Values estimated by a neural network for materials that may not exist.

compound	space group	system	method	remark	result
Zr3In on Si(110)	-	-	ML-r2SCAN	-	interface energy -0.44 J/m²
C₁₀H₄N₂S₆	P1̄, no. 2	-	ML-r2SCAN+rVV10	-	formation energy 0.20 eV per atom
Th₅As₄Se	C2/m, no. 12	-	ML-r2SCAN	-	formation energy -1.67 eV per atom
AlPS₄ (aluminium thiophosphate)	P4̄2c, no. 112	beryllium dopant on an aluminum site (BeAl)	ML-HSE06	further charges may be stable	transition level above valence band (0/-1) 0.74 eV
Ag₅Ba₄La	P4/mmm, no. 123	-	ML-r2SCAN	-	bulk modulus 29.8 GPa
C2/m Pt3Si(11-1) on Ia-3 Y2O3(110)	-	-	ML-r2SCAN+rVV10 with HSE06 band edges	this method failed a lab check	electron barrier 2.52 eV
SiO₂/HfO₂ (amorphous, oxide dipole layer with Sr/B = 75/25)	-	-	ML-r2SCAN	a learned potential made the glass; this method failed a lab check; the HfO2 is largely crystalline	threshold shift -0.986 V
InAlAs (In fraction 0.1875)/GaAsSb (Sb fraction 0.6875) interface, strained to Zn₀.₈₇₅Cd₀.₁₂₅Se (001)	-	-	ML-HSE06 with spin–orbit coupling	this method failed a lab check	hole barrier from the first layer into the second -1.25 eV
MnNi9Si2	P4/mmm	-	ML-r2SCAN	-	bulk modulus 217 GPa
ordered Ba₁.₅Ca₀.₅Nb₂O₇	R3̄, no. 148	-	ML-r2SCAN	-	mean electron effective mass 2.51 electron masses
CoCu2Te2	C2	(331) surface	ML-BEEF-vdW, on RPBE's structures	-	adsorption energy of H by BEEF-vdW 0.24 eV
PrY2B2Al	I4/mmm	-	ML-r2SCAN	-	bulk modulus 71 GPa
WS₂ (tungsten disulphide)	R3m, no. 160	nitrogen dopant on a sulfur site (NS)	ML-HSE06	further charges may be stable	transition level above valence band (0/-1) 0.10 eV
NiTaSe4	C2/m	-	ML-r2SCAN+rVV10	-	formation energy -0.61 eV per atom
amorphous In₀.₅P₀.₅Ox	-	-	ML-r2SCAN+rVV10	a learned potential made the glass	density 4.54 g/cm³
monolayer ZrS₃ contacted by Nb₂CS₂	-	-	ML-r2SCAN+rVV10	-	unrelaxed work of separation 0.29 J/m²
SrTi₂O₁₀As₂	P2₁/c, no. 14	Sr and Ti on each other's sites, charge: 0	ML-r2SCAN+U	-	energy to exchange two nearby atoms 3.91 eV
monolayer HfSe₂ contacted by RhTe₂	-	-	ML-r2SCAN+rVV10 with HSE06 band edges	this method failed a lab check	electron barrier 0.33 eV
amorphous Fe–Hf–P (64 at.% Fe, 14 at.% Hf and 22 at.% P)	-	-	ML-r2SCAN	a learned potential made the glass; the modulus is about 15% above a fully relaxed glass's	Young's modulus 144 GPa
Sr2GeO4	Pna21	-	ML-r2SCAN	-	mean electron effective mass 0.42 electron masses
ordered K₀.₅Rb₀.₅ZnH₃	P3̄m1, no. 164	-	ML-HSE06	-	predicted band gap 4.20 eV
KMgF₃(100)/Cu₂O(111)	-	-	ML-r2SCAN+rVV10 with HSE06 band edges	-	valence offset (film less substrate) -4.58 eV
Be₂SiSe₄	I4̄, no. 82	-	ML-HSE06	-	predicted band gap 2.70 eV
Ru₂Si deposited on SiGe(110)	-	-	ML-r2SCAN with HSE06 band edges	this method failed a lab check	electron barrier 0.73 eV